Estimates from a network trained on simulations for real and hypothetical materials:

[ML-r2SCAN meta-GGA] Nb₄SiC₂P (P-6m2): ε_2^inter(1 eV) = 37.5
[ML-r2SCAN meta-GGA] W₆BaSe₈ (R-3): ω_p,min = 0.87 eV
[ML-r2SCAN meta-GGA] RuZnTiO₅ (Cmcm): average speed of sound = 3.89 km s⁻¹
[ML-r2SCAN meta-GGA] Ga₉SrBa₂ (Pca2₁): ε_2^inter(1.25 eV) = 26.9
[ML-r2SCAN+U] Mn₂TaO₇P (Cm), 300 K: lattice thermal conductivity κ_L = 2.43 W/mK
[ML-r2SCAN+U] CrK₂F₅ (Pnma), 300 K: volumetric heat capacity at constant volume = 2.42 MJ/(m³ K)
[ML-r2SCAN with spin–orbit coupling] Np₂K₃O₇ (I4/mmm): hole-band spin splitting = 0.00 meV
[ML-r2SCAN+rVV10] Ba₂HOBr (P3m1): hole mass parallel to the c-axis = 9.0 m₀